crystal, theory, remark, ΔE_v (film relative to the substrate) [eV]
P-3m1 Sm2O2S(01-11) covered by P42/mnm MgF2(101), ML-r2SCAN+rVV10 with HSE06 band edges, 4f levels left out, -4.27